ML estimates for real and hypothetical materials.

[ML-r²SCAN+rVV10 with HSE06 band edges] single-layer SnSe in contact with As(01-12) (remark: this method failed a lab check): n-type barrier height = 1.02 eV
[ML-r²SCAN+rVV10 with HSE06 band edges] single-layer Bi2Se3 in contact with NbN(100) (remark: this method failed a lab check): n-type barrier height = -0.86 eV
[ML-r²SCAN+rVV10 with HSE06 band edges] single-layer GaTe in contact with Rh(110) (remark: this method failed a lab check): n-type barrier height = 0.86 eV
[ML-r²SCAN+rVV10 with HSE06 band edges] monolayer antimonene on VTe2 (remark: this method failed a lab check): n-type barrier height = 1.23 eV